# Surrogate-model predictions for possibly hypothetical materials (not calculations)

[an ML model of a dielectric-dependent hybrid+SOC] Pb0.5Sr0.5HfO3/Sr0.5Ba0.5TiO3 (substrate: LaInO3(001)) (remark: this method failed a lab check): conduction band offset E_c(Ba0.5Sr0.5TiO3) − E_c(Sr0.5Pb0.5HfO3) = -1.62 eV
[ML-HSE06] paracostibite (CoSbS): high-frequency dielectric constant ε_∞ = 17.4
[ML-HSE06+SOC] GaAs/Al0.375Ga0.625As0.8125P0.1875 (substrate: GaAs(001)) (remark: this method failed a lab check): valence band offset E_v(GaAs) − E_v(Al0.375Ga0.625As0.8125P0.1875) = 0.28 eV
[ML-r2SCAN with HSE06's shift] amorphous Al63Si37 oxynitride with 17% N (remark: a learned potential made the glass; this method failed a lab check): predicted Tauc optical gap = 5.52 eV
[ML-HSE06] (10-2) BaSiAs2S6 surface (P21/c), from the bulk band edges: VBM depth below vacuum = 6.14 eV
[ML-r2SCAN+D3] amorphous Si28As11S39Te22 (remark: a learned potential made the glass): energy of formation = -0.33 eV/atom
[ML-r2SCAN] Bi9Te48Pd16N3 (I4/mmm): predicted band-gap energy = 0.00 eV
[ML-r2SCAN] Ca7Al6HfO18 (R-3): high-frequency dielectric constant ε_∞ (r2SCAN) = 2.99
[ML-HSE06] BiTi2O5 (P4/mmm): predicted band-gap energy = 0.00 eV
[ML-r2SCAN+U+rVV10] (010) Cu3V2O8 surface (Cmce): VBM depth below vacuum = 7.70 eV
[ML-r2SCAN] Fr2GeOS2 (C2/m): κ_L (avg., isotopically pure, 300 K, r2SCAN-BTE) = 0.53 W/mK
[ML-r2SCAN] Ge5ON4 (Immm), neutral germanium-site vacancy, under germanium-rich conditions: energy of formation = 0.24 eV
[ML-HSE06+SOC] GaAs/Zn0.25Cd0.125Mg0.625Se (substrate: In0.5625Al0.4375P(110)) (remark: this method failed a lab check): valence band offset E_v(GaAs) − E_v(Zn0.25Cd0.125Mg0.625Se) = 1.41 eV
[ML-r2SCAN] Rb2TiGe3O9 (P63/m): valence-band hole effective mass = 3.9 m0
[ML-r2SCAN] Sr2CaAgO6 (P1): low-frequency dielectric constant = 14.5
[ML-r2SCAN+rVV10 with HSE06 band edges] In(101)/Al2SiO5(101) (andalusite type) interface: electron Schottky barrier = 2.44 eV